Estimates, from a fitted model

# ML-estimated Debye characteristic temperature [K]; ML-estimated enthalpy of formation [eV/atom]; ML-estimated linear thermal expansion coefficient [10⁻⁶/K]; ML-estimated bulk modulus [gigapascals]; ML-estimated thermal conductivity κ [W/(cm K)]
Fe₀.₅₉Ir₀.₄₁ | 350 -0.09 8.5 216 0.30
Br₄O₅ | 160 -0.07 41.9 12.3 0.017
CeCd2Si2 | 280 -0.40 14.7 75 0.071
hexagonal ScFe₃B₂ (P6/mmm) | 580 -0.46 10.4 192 0.20
Pr0.98Sb0.81Ni0.9075Te0.3025 | 240 -1.04 13.8 78 0.040
Ba₀.₈₂₄₅Sr₀.₀₂₅₅Ir₄As₁₂ | 310 -0.54 8.3 136 0.047
YAsS | 370 -1.72 12.7 94 0.034
K₅SiBi₃ | 140 -0.45 30.0 17.6 0.008